1. Pt2Si(112) [I4/mmm] grown on YSi2(103) [I4_1/amd]: ML-r2SCAN+rVV10 (remark: this method failed a lab check) work per unit area to separate the interface into two free surfaces 2.58 J m⁻²
2. Nb3Sn(110) [Pm-3n] grown on ZrO2(001) [P4_2/nmc], fit 4: ML-r2SCAN+rVV10 (remark: this method failed a lab check) work per unit area to separate the interface into two free surfaces 2.68 J m⁻²